To the reader: each result here is what a machine-learned model estimates the named functional would give, not a calculation or measurement. Some random noise has been added.

Turning to the defect in silicon made by adding the Hf_i defect to the dopant-decorated vacancy BV, the ML-predicted HSE06 trapping energy (energy released when the neutral cluster binds one more neutral interstitial) amounts to 4.6 eV.
Entry for a defect pair in CaF2 with an interstitial Zn atom next to the Bi_F substitutional defect (remark: all defects neutral): ML-predicted HSE06 pair binding energy = 3.71 eV.
We consider substitutional P on the Zr site with substitutional Cl on the O site as its nearest neighbour in ZrSiO4, for which the ML-predicted HSE06 pair dissociation energy (energy needed to split the neutral pair into isolated neutral defects) is 3.23 eV.
With ML-predicted HSE06, the pairing energy (isolated neutral defects minus neutral pair, positive if bound) for the 1NN complex of W at a site normally held by Si with Hf on the Si sublattice in SiGe, ordered as zinc blende (the real alloy is random) is 0.7 eV.
ML-predicted HSE06 | the Li_Al substitutional defect paired with an extra O atom between lattice sites at nearest-neighbour distance in LaAlO3 | pair stabilization energy (energy saved by combining two neutral defects into a neutral complex) | about 0.5 eV
According to ML-predicted r2SCAN, the segregation energy per atom (most stable interface position minus a position inside the semiconductor) for the Cr interstitial at the interface that Si(110) forms with YZn3 (remark: an idealized interface) equals -1.39 eV.
Estimated defect-pair binding energy (all species neutral, positive for attraction) for the nearest-neighbour pair of Sc occupying one Ge site and an interstitial O atom in SiGe, ordered as zinc blende (the real alloy is random) (ML-predicted HSE06): 1.3 eV.
In ML-predicted r2SCAN, the solute segregation energy (energy with the dopant at its preferred interface site less that with it in the semiconductor) associated with an interface between ZrW2 (relaxed from COD 1540828) and Si(110) containing interstitial Mn (remark: an idealized interface) is -2.2 eV.
Applied to Hf2Si (CuAl2 type) on Ge(001) with interstitial Al at the interface (remark: an idealized interface), ML-predicted r2SCAN gives the segregation energy per dopant atom as -2.9 eV.
Turning to one Al atom in place of a host Si atom directly beside a substitutional Y atom in silicon, the ML-predicted HSE06 defect binding energy (pair and separate parts all uncharged, positive means bound) amounts to about 1.0 eV.
For reference, the ML-predicted HSE06 pair binding energy (neutral charge states, negative if unbound) for an extra Pt atom between lattice sites and substitutional P in adjacent positions in the germanium lattice is 1.03 eV.
The ML-predicted HSE06 value of the pair stabilization energy (energy saved by combining two neutral defects into a neutral complex) for the nearest-neighbour pair of an extra Zr atom between lattice sites and the O-on-Si substitution in SiGe, ordered as zinc blende (the real alloy is random) is 2.8 eV.
Checked the ML-predicted HSE06 pair dissociation energy (energy needed to split the neutral pair into isolated neutral defects) for the nearest-neighbour pair of the Bi_Si substitutional defect and Ti on the Si sublattice in Si and got about 1.6 eV.
Property: pair dissociation energy (energy needed to split the neutral pair into isolated neutral defects); system: the first-neighbour pair formed by an interstitial Al atom and interstitial Hf in anatase TiO2; ML-predicted HSE06 value: -0.4 eV.
In ML-predicted r2SCAN, the dopant segregation energy (positive if the dopant prefers the semiconductor interior to every interface site) associated with Ag at an interstitial site sitting between the Nb3In (relaxed from COD 1538629) film and the Si(111) surface (remark: an idealized interface) is -2.17 eV.
ML-predicted r2SCAN relaxed work of separation (cost per unit area of detaching the film, with the impurity on the more favourable face) for ZrO2-ended cubic perovskite-type BaZrO3(001) covered first with an amount of N equivalent to 0.44 ML and then with Ir(001) (remark: not checked against measurements): 0.59 J/m2.
